Surrogate-model predictions

{"compound": "film of tetragonal SnO(001) on PbFCl-type NdOCl(001)", "method": "ML-predicted r²SCAN+rVV10", "work of separation [J/m²]": 0.18}
{"compound": "Os(0001) bonded to Al-terminated Ti3AlC2(0001) (312 MAX type)", "method": "ML-predicted r²SCAN+rVV10", "remark": "this method has passed no lab check, and failed one on pairs that react", "work of separation [J/m²]": 4.44}
{"compound": "film of hexagonal Nb5N6(0001) on TiO2(101) [P42/mnm]", "method": "ML-predicted r²SCAN+rVV10", "remark": "this method failed a lab check: work of separation", "work of separation [J/m²]": 2.46}
{"compound": "I4/mmm KAgO(101) on P42/mnm ZnF2(101)", "method": "ML-predicted r²SCAN+rVV10", "work of separation [J/m²]": 0.81}
{"compound": "film of tetragonal CuAl2(101) on hexagonal VB2(10-12)", "method": "ML-predicted r²SCAN+rVV10", "work of separation [J/m²]": 3.3}
{"compound": "Fm-3m Co(100) on P6/mmm YB2(10-11)", "method": "ML-predicted r²SCAN+rVV10", "work of separation [J/m²]": 3.58}
{"compound": "film of B2 VTc(111) on cubic ZnS(111)A", "method": "ML-predicted r²SCAN+rVV10", "remark": "this method failed a lab check: work of separation", "work of separation [J/m²]": 2.52}
{"compound": "film of cubic LaMg2(110) on cubic HfO2(110)", "method": "ML-predicted r²SCAN+rVV10", "remark": "this method failed a lab check: work of separation", "work of separation [J/m²]": 2.01}